Machine-learning estimates, not calculations

With ML-predicted r2SCAN+rVV10, we obtain for C2/m Nb6C5(110) on Pmmn Cu3Al(021) a work of separation of 3.2 J/m^2.

Calculations on Mg(0001)/Al-terminated 211 MAX-structured Ti2AlN(0001) with ML-predicted r2SCAN+rVV10 (remark: this method has passed no lab check, and failed one on pairs that react) yield a work of separation of 1.6 J/m^2.

Calculations on Imm2 Cu2GeTe3(101) on P63/mmc Ta3AlC2(0001) with ML-predicted r2SCAN+rVV10 yield a work of separation of 2.8 J/m^2.

Calculations on antifluorite K2S(110) covered by trigonal HfTe2(0001) with ML-predicted r2SCAN+rVV10 (remark: this method failed a lab check: work of separation) yield a work of separation of 0.3 J/m^2.

With ML-predicted r2SCAN+rVV10, we obtain for C15 PrMg2(100) covered by monoclinic Co2Al9(001) a work of separation of 2.7 J/m^2.

Calculations on rhombohedral KErS2(0001) covered by hexagonal Nb2GaC(0001) with ML-predicted r2SCAN+rVV10 (remark: this method failed a lab check: work of separation) yield a work of separation of 0.5 J/m^2.

With ML-predicted r2SCAN+rVV10, we obtain for orthorhombic Ba5Sb4(100) covered by half-Heusler YPtSb(100) a work of separation of 1.4 J/m^2.

With ML-predicted r2SCAN+rVV10, we obtain for Sc(0001)/CrB-structured TaB(101) (remark: this method has passed no lab check, and failed one on pairs that react) a work of separation of 3.7 J/m^2.